Estimated by a model fitted to DFT

## Pmc21 AlGaN2(100) [wurtzite (11-20)] on Fdd2 Ag2O3(010)
estimated r2SCAN+rVV10 results
W_sep: 3.4 J/m²

## Fm-3m LaS(100) on I41/amd Sn(100)
estimated r2SCAN+rVV10 results
W_sep: 1.5 J/m²

## TbMg(100) on top of RbLaS2(0001)
estimated r2SCAN+rVV10 results
remark: this method failed a lab check: work of separation
W_sep: 0.4 J/m²

## Nd(0001) on top of Li2Te(111)
estimated r2SCAN+rVV10 results
remark: this method failed a lab check: work of separation
W_sep: 0.7 J/m²

## NiSi2(110) on top of La2TiO5(001)
estimated r2SCAN+rVV10 results
remark: this method failed a lab check: work of separation
W_sep: 1.6 J/m²

## MoP(10-10) on top of HgCdTe2(001) [zincblende (100)]
estimated r2SCAN+rVV10 results
remark: this method failed a lab check: work of separation
W_sep: 0.6 J/m²

## Cu2SnTe3(010) on top of NiO(100)
estimated r2SCAN+rVV10 results
remark: this method failed a lab check: work of separation
W_sep: 0.6 J/m²

## Im-3m Nb(100) on I4/mcm Mo5Si3(100)
estimated r2SCAN+rVV10 results
W_sep: 4.7 J/m²

## Pd(001)/YAlO3(001) (orthorhombic perovskite type) stack
estimated r2SCAN+rVV10 results
remark: this method failed a lab check: a work of adhesion's change between two substrates
W_sep: 1.5 J/m²

## RbLaSe2(0001) on top of SrCaGe(100)
estimated r2SCAN+rVV10 results
W_sep: 0.5 J/m²

## Ti2C(100) on top of CuRhO2(01-12)
estimated r2SCAN+rVV10 results
remark: this method failed a lab check: work of separation
W_sep: 4.1 J/m²

## Pt(001)/C-terminated W2C(110) (ζ-Fe2N type) stack
estimated r2SCAN+rVV10 results
remark: this method has passed no lab check, and failed one on pairs that react
W_sep: 3.9 J/m²

## YbPd(111) on top of Ni3Si(111)
estimated r2SCAN+rVV10 results
W_sep: 3.2 J/m²

## BeSiN2(100) on top of Te(10-10)
estimated r2SCAN+rVV10 results
W_sep: 0.8 J/m²

## I-42m V3S(110) on C2/c ZrMo2O8(001)
estimated r2SCAN+rVV10 results
remark: this method failed a lab check: work of separation
W_sep: 2.3 J/m²

## P63/mmc Ru(0001) on I4/mcm CuAl2(211)
estimated r2SCAN+rVV10 results
W_sep: 4.6 J/m²

## In(101) on top of SrCl2(111)
estimated r2SCAN+rVV10 results
remark: this method failed a lab check: work of separation
W_sep: 0.2 J/m²

## Pm-3m HfRu(110) on Pm-3m YPt3(110)
estimated r2SCAN+rVV10 results
W_sep: 4.9 J/m²

## LaPd3(100) on top of ThSe(100)
estimated r2SCAN+rVV10 results
W_sep: 2.8 J/m²

## Mg(0001) on top of Cu3TaS4(110)
estimated r2SCAN+rVV10 results
remark: this method failed a lab check: work of separation
W_sep: 0.9 J/m²

## Mg(0001) on top of Cu2CdSiTe4(103)
estimated r2SCAN+rVV10 results
remark: this method failed a lab check: work of separation
W_sep: 0.9 J/m²

## Pm-3m Pd3Sn(111) on Pm-3m BaNbO3(100)
estimated r2SCAN+rVV10 results
W_sep: 1.6 J/m²

## hexagonal MoTe2(0001) on top of SrV2O6(100)
estimated r2SCAN+rVV10 results
W_sep: 0.2 J/m²

## Fm-3m KF(100) on C2/m AlNbO4(001)
estimated r2SCAN+rVV10 results
W_sep: 0.6 J/m²

## MoP(10-11) on top of GaO2H(100)
estimated r2SCAN+rVV10 results
remark: this method failed a lab check: work of separation
W_sep: 0.9 J/m²

## Ta2Ni(110) on top of AlF3(0001)
estimated r2SCAN+rVV10 results
remark: this method failed a lab check: work of separation
W_sep: 1.6 J/m²

## F-43m BP(110) on F-43m BeSe(110)
estimated r2SCAN+rVV10 results
W_sep: 0.7 J/m²

## WC(11-20) on top of LaOCl(001)
estimated r2SCAN+rVV10 results
remark: this method failed a lab check: work of separation
W_sep: 0.6 J/m²

## Hf(0001)/Al-terminated LiAlO2(101) (γ-LiAlO2 type) stack
estimated r2SCAN+rVV10 results
remark: this method failed a lab check: a work of adhesion's change between two substrates
W_sep: 2.4 J/m²

## Ta5B6(010) on top of PrHg(110)
estimated r2SCAN+rVV10 results
W_sep: 3 J/m²

## MgAu(100) on top of Pt2Si3(0001)
estimated r2SCAN+rVV10 results
W_sep: 2.5 J/m²

## TaO2(110) on top of Tb(10-10)
estimated r2SCAN+rVV10 results
W_sep: 3.3 J/m²